formula  symmetry  system  theory  remark  result
NbAs(101) on AuZn(110)  -  -  ML-r2SCAN+rVV10  this method failed a lab check  work of separation 2.34 J/m²
monoclinic SbSe₂ (1 0 0)  C2/m  from the bulk band edges  ML-HSE  -  ionization potential 5.31 eV
Pb7ThTa16O48  P1  -  ML-GGA-PBEsol  -  bulk modulus 99 GPa
monoclinic ZnPbSbAs  Cc  -  ML-HSE  -  predicted band gap 0.00 eV
monoclinic Cs₃RbNa₂I₆  C2/m  -  ML-HSE  -  predicted band gap 4.72 eV
monoclinic CoInTaSe₃ (1 1 3̄)  P2₁/m  -  ML-r²SCAN  -  work function 4.55 eV
K₂SnCl₆(100) on top of Bi₂Se₃O₁₀(100)  -  -  ML-r2SCAN+rVV10 with HSE06 band edges  -  valence offset (film less substrate) 1.38 eV
LaCuSe2  P21/c  Y on Cu's site  ML-r2SCAN with HSE06 band edges  further charges may be stable  transition level above valence band (+1/0) 1.63 eV